Estimated by a model fitted to DFT

zinc-blende GaAs, Ta on Ga's site next to interstitial H by ML-estimated HSE06 -> binding energy of the pair in charge state +1 1.05 eV
rutile TiO2 (P42/mnm), nearest-neighbor pair of tellurium substituting for oxygen and substitutional niobium on the titanium sublattice by ML-estimated HSE06 -> binding energy (positive if they attract) (between neutral defects) 0.09 eV
monoclinic HfO2 (P21/c), Sc on the Hf sublattice next to substitutional Cd on the Hf site by estimated HSE06 -> reaction energy gain for Cd_Hf(+1) + Sc_Hf(0) → Cd_Hf–Sc_Hf(+1) 0.68 eV
4H-SiC (P63mc), substitutional As on the C sublattice paired with a B atom occupying a C site by ML-estimated HSE06 -> charge-neutral pair binding energy 3.07 eV
α-quartz SiO2, Se on O's site next to interstitial O by estimated HSE06 -> binding energy (positive if they attract) (Se_O(+1) + O_i(+1) → Se_O–O_i(+2)) 2.94 eV
hafnon, HfSiO4, nearest-neighbour configuration of I at a site normally held by O and a single Mo atom replacing Hf by ML-estimated HSE06 -> Fermi-level-dependent binding energy at mid-gap 0.71 eV
Ge-I, interstitial F next to interstitial N by estimated HSE06 -> fixed-charge binding energy for F_i(-1) + N_i(+1) → F_i–N_i(0) 1.32 eV
diamond cubic Si (Fd-3m), In at a site normally held by Si adjacent to a single Mn interstitial by ML-predicted HSE06 -> energy lowering upon pairing, In_Si(-1) + Mn_i(+1) → In_Si–Mn_i(0) 0.71 eV
diamond, complex of S in place of one C atom and Se in place of one C atom by ML-estimated HSE06 -> energy gain upon S_C(+1) + Se_C(0) → S_C–Se_C(+1) 1.48 eV
wurtzite AlN (P63mc), I_N-Sn_Al pair by surrogate HSE06 -> binding energy, neutral complex from neutral partners 1.62 eV
alpha-Al2O3 (R-3c), B_Al-N_i pair by ML-predicted HSE06 -> reaction energy gain for B_Al(0) + N_i(-1) → B_Al–N_i(-1) 1.18 eV
2H-WSe2, interstitial Na beside substitutional P on the Se sublattice by ML-HSE06 -> binding energy when E_F lies at mid-gap 0.53 eV
monoclinic Ga2O3, As_O-Sr_Ga complex by ML-HSE06 -> binding energy (positive if they attract) (As_O(+1) + Sr_Ga(-1) → As_O–Sr_Ga(0)) 0.63 eV
m-ZrO2, La_Zr-Lu_Zr pair by ML-predicted HSE06 -> binding energy for E_F pinned at mid-gap -0.11 eV
bixbyite Sc2O3, Ca_Sc-Cl_i complex by ML-estimated HSE06 -> fixed-charge binding energy for Ca_Sc(-1) + Cl_i(0) → Ca_Sc–Cl_i(-1) 0.36 eV
rhombohedral LaAlO3, one Cl atom in place of a host O atom and an empty O lattice site side by side by ML-predicted HSE06 -> pair binding energy at total charge +2 0.11 eV
bixbyite In2O3, Al substituting for In in the first coordination shell of an extra Co atom between lattice sites by surrogate HSE06 -> neutral-state association energy 0.31 eV
zinc-blende GaSb (F-43m), substitutional P on the Ga site immediately neighbouring an extra H atom between lattice sites by estimated HSE06 -> neutral-state association energy 1.31 eV
crystalline InGaZnO4, with Ga and Zn ordered in rows, single Ti atom replacing Ga next to a single Zr atom replacing Ga by ML-HSE06 -> binding energy (Fermi level at the conduction band's bottom) -0.16 eV
2H-MoS2, first-neighbour pair formed by W substituting for Mo and the Y_Mo substitutional defect by estimated HSE06 -> binding energy of the neutral pair -0.04 eV
Hf0.5Zr0.5O2 in hafnia's polar orthorhombic form, with Hf and Zr in alternate (001) planes, complex of the H_i defect and one Be atom in an interstitial position at nearest-neighbour separation by ML-predicted HSE06 -> binding energy for E_F pinned at the conduction band's bottom 0.35 eV
CuAu-I ordered InGaAs2, Al_Ga-C_Ga pair, an ordered alloy by ML-HSE06 -> binding energy for E_F pinned at the valence band's top 0.01 eV
zincite (ZnO), S on the O sublattice directly beside C at a site normally held by O by estimated HSE06 -> binding energy of the complex formed via C_O(0) + S_O(0) → C_O–S_O(0) 0.44 eV
beta-Si3N4 (P63/m), B on Si's site next to Be on Si's site by estimated HSE06 -> energy gain upon B_Si(0) + Be_Si(0) + h⁺ → B_Si–Be_Si(+1) 1.1 eV
tetragonal SrTiO3, lanthanum substituting for titanium next to phosphorus on the oxygen site by ML-predicted HSE06 -> binding energy with pair and constituents neutral 1.88 eV
wurtzite GaN, complex of Si substituting for Ga and a Be interstitial by estimated HSE06 -> binding energy (positive if they attract) (between neutral defects) -0.2 eV
C-type Y2O3, Ge at an Y site paired with an extra, interstitial N atom by surrogate HSE06 -> binding energy (positive if they attract) (Ge_Y(-1) + N_i(-3) → Ge_Y–N_i(-4)) 0.12 eV
rock-salt MgO, Al on the Mg sublattice immediately neighbouring one F atom in an interstitial position by ML-predicted HSE06 -> binding energy (attraction positive) for Al_Mg(+1) + F_i(-1) → Al_Mg–F_i(0) 0.61 eV
hexagonal La2O3 (P-3m1), zirconium at a lanthanum site next to a lithium atom at an interstitial site by surrogate HSE06 -> binding energy (positive if they attract) (Zr_La(+1) + Li_i(+1) → Zr_La–Li_i(+2)) 0.28 eV
tetragonal GeO2, single Y atom replacing Ge with Cl on the O sublattice as its nearest neighbour by ML-HSE06 -> binding energy (positive if they attract) (Fermi level at the valence band's top) 0.3 eV